{"formula": "cubic Mn3MgO", "sg": "Pm-3m, #221", "case": "(1 1 1) facet", "xc": "ML-DFT-r2SCAN", "surface formation energy [J m-2]": 1.29}
{"formula": "orthorhombic Rb2CuCl3", "sg": "Pnma, #62", "case": "(0 1 1) facet", "xc": "ML-DFT-r2SCAN", "surface formation energy [J m-2]": 0.21}